Calculated results with some random noise added

monoclinic HfO2, Si_Hf-O_i complex by approximate HSE06 => position of the 0/-2 level above the VBM 2.78 eV
monoclinic ZrO2, Ta-on-Zr substitution paired with an empty O lattice site at nearest-neighbour distance by approximate HSE06 => +3/+2 level, VBM-referenced 3.36 eV